CdAlSbSe in R3m, (01-18) surface
functional: ML-r2SCAN+rVV10
E_vac − E_VBM: 5.3 eV

O2Zr(11-1) surface in C2/c, No. 15
functional: ML-r²SCAN
E_vac − E_VBM: 7.3 eV

CaS4Sn2Sr(101) surface in P2/m, No. 10
functional: ML-r2SCAN+rVV10
E_vac − E_VBM: 4.3 eV

CeO3Rb2(10-1) surface in C2/m, No. 12
functional: ML-r²SCAN
E_vac − E_VBM: 3.6 eV

LiAsO2 in Pbca, (010) surface
functional: ML-r²SCAN
E_vac − E_VBM: 6.1 eV

AsOYZn(20-21) surface in P6_3mc, No. 186
functional: ML-r2SCAN+rVV10
E_vac − E_VBM: 4.2 eV

MgGa2C2 in P-3m1, (0001) surface
functional: ML-r2SCAN+rVV10
E_vac − E_VBM: 4.0 eV

AcCoO3(10-14) surface in R-3c, No. 167
functional: ML-GGA-PBEsol
E_vac − E_VBM: 5.1 eV

Li2PaRb2Te4(110) surface in C2/m, No. 12
functional: ML-r²SCAN
E_vac − E_VBM: 3.4 eV

Ba2PuNbO6 in C2/m, (31-2) surface
functional: ML-r2SCAN+rVV10
E_vac − E_VBM: 2.7 eV

Mg3Rb2Te4(120) surface in C222, No. 21
functional: ML-r2SCAN+rVV10
E_vac − E_VBM: 4.8 eV

O3PtSn(010) surface in Pna2_1, No. 33
functional: ML-r2SCAN+U
E_vac − E_VBM: 5.9 eV